La3Rh9P2 (space group P-3m1) by ML-DFT-r2SCAN -> plasma frequency ω_p 2.93 eV
V6Al2Sn (space group C2/m), (100) surface by ML-DFT-r2SCAN -> E_vac − E_F 4.24 eV
Fm-3m RbF (100)/P-3m1 La2O2Se (0001) heterojunction by ML-r²SCAN+rVV10 with HSE06 band edges -> valence band offset (RbF relative to La2O2Se) -4.47 eV
Sr3MnSb2O9 (space group P-3m1) by ML-r²SCAN+U -> bulk modulus B_0 147 GPa